At the ML-DFT (r2SCAN) level, Ru4Pt3 (space group I4/mmm) shows a ΔE_f of 0.0 eV/atom.
At the ML-DFT (r2SCAN) level, Sr3La3Mg3In2Ge6 (space group P-3m1) shows a ΔE_f of -0.7 eV/atom.
According to ML-r2SCAN+U, ThCrO2 (space group P2_1/m) has a ΔE_f of -2.8 eV/atom.
According to ML-DFT (r2SCAN), ZrPtFe11 (space group C2/m) has a ΔE_f of -0.1 eV/atom.
According to ML-DFT (r2SCAN), Mg10Ge2Pb3Se20 (space group Pm) has a ΔE_f of -1.0 eV/atom.
According to ML-r2SCAN+U, Sn2Ti4O9F2 (space group C2/m) has a ΔE_f of -2.9 eV/atom.
According to ML-HSE06+D3, Pb2Y2Ni3Se2 (space group P-3m1) has a ΔE_f of -0.8 eV/atom.
At the ML-r2SCAN+rVV10 level, zinc tin nitride (space group P-42c) shows a ΔE_f of -0.1 eV/atom.